Values estimated by a neural network for materials that may not exist

AlSr3Sb3 (#64), titanium-for-aluminum substitution (TiAl) by ML-r2SCAN+rVV10 with HSE06 band edges (remark: further charges may be stable) => transition level above valence band (+1/0) 0.50 eV
Pt(111) on NiSi2(111) (fluorite structure) by ML-r2SCAN+rVV10 (remark: this method failed a lab check) => work of separation 4.01 J/m²